Read every value below as a machine-learned estimate of what the stated method would give, not as a calculation or measurement. Some random noise has been added.

Result for a layer of In(101) on a substrate of LiF(001) with H at an areal density of 12.7 nm^-2 sandwiched between them (remark: not checked against measurements), ML-estimated r2SCAN level, separation energy per unit area (after relaxation, impurity kept on the side that minimizes the energy): 0.1 J/m^2.
System: Cr(110) on Pb-terminated PbTiO₃(100) with N at 10.2 atoms per nm² between them (remark: not checked against measurements); functional: ML-estimated r2SCAN; separation energy per unit area (after relaxation, impurity kept on the side that minimizes the energy): 0.43 J/m^2.
Here the work of separation for the Mo(110)/AlPO₄(101̄2) interface after the addition of H at an areal density of 10.4 nm^-2 (remark: this method failed a lab check: a work of adhesion's change between two substrates) is given by ML-estimated r²SCAN+rVV10 as about 0.84 J/m^2.
For the interfacial work of separation (both surfaces relaxed, impurity retained by the one that binds it more strongly) of Ta(110)/MoN(101̄0) with H at 0.56 monolayer coverage between film and substrate (remark: not checked against measurements), ML-estimated r2SCAN yields 2.5 J/m^2.
Modelling Pd(111) on baddeleyite-structured ZrO₂(111) with 8.1 atoms of B per square nanometre where the two meet (remark: not checked against measurements) with ML-estimated r2SCAN, one finds that the work of adhesion (energy per area to part the interface into relaxed surfaces, leaving the impurity where the energy is lower) is about 1.0 J/m^2.
We consider Cu(001) on NiSi(011) with O at 1/4 monolayer coverage where the two meet (remark: not checked against measurements), for which the ML-estimated r2SCAN interfacial work of separation is about 1.9 J/m^2.
As for the W(110)/RhSi(001) interface after the addition of 2.3e14 S atoms per square centimetre (remark: not checked against measurements), the relaxed work of separation (impurity left on the energetically preferred surface) with ML-estimated r2SCAN comes out at 2.2 J/m^2.
System: the TiN(001)-on-Al-terminated V₂AlC(0001) interface carrying B at a coverage of 0.45 ML (remark: this method has passed no lab check, and failed one on pairs that react); functional: ML-estimated r²SCAN+rVV10; interfacial work of separation: 2.2 J/m^2.
The predicted relaxed separation work for the V(110)/NiSi₂(110) junction incorporating 3.7 atoms/nm² of Cl (remark: not checked against measurements), using ML-estimated r2SCAN, is 1.1 J/m^2.
ML-estimated r²SCAN+rVV10 puts the work of separation for the TiN(001)/Si-terminated V₃Si(111) interface after the addition of Ti at an areal density of 12.4 nm^-2 (remark: this method has passed no lab check, and failed one on pairs that react) at 3.32 J/m^2.
Here the film-substrate work of separation (including relaxation, with the impurity remaining on the surface where it is more stable) for the Bi(0001)/YOF(0001) boundary decorated with 2.7e14 C atoms per square centimetre (remark: not checked against measurements) is given by ML-estimated r2SCAN as 0.1 J/m^2.
ML-estimated r2SCAN puts the relaxed work of separation for the Pb(001)-on-Sn-terminated Zr₂SnC(0001) interface carrying 5.1e14 atoms/cm² of F (remark: not checked against measurements) at 0.6 J/m^2.
Within the ML-estimated r²SCAN+rVV10 approximation, the work of adhesion (energy per area to part the interface into relaxed surfaces, leaving the impurity where the energy is lower) for the Ag(111)/ε-TaN-structured TaN(101̄1) boundary decorated with Mn at an areal density of 6.6 nm^-2 (remark: this method has passed no lab check, and failed one on pairs that react) takes the value 2.32 J/m^2.
Density functional theory with ML-estimated r²SCAN+rVV10 puts the relaxed interfacial work of separation for NiSi₂(110) covered first with 0.90 ML of F and then with In(101) (remark: this method has passed no lab check, and failed one on pairs that react) at 0.85 J/m^2.
The ML-estimated r2SCAN functional places the interfacial work of separation for the NiAl(110)/ε-TaN-structured TaN(112̄0) interface with 8.6 atoms of C per square nanometre (remark: not checked against measurements) at 0.8 J/m^2.
The interfacial work of separation (both surfaces relaxed, impurity retained by the one that binds it more strongly) that ML-estimated r2SCAN assigns to Cu(001) in contact with TiSi-terminated Ti₅Si₃(101̄1) across an interface containing 13.1 atoms of H per square nanometre (remark: not checked against measurements) is 1.6 J/m^2.
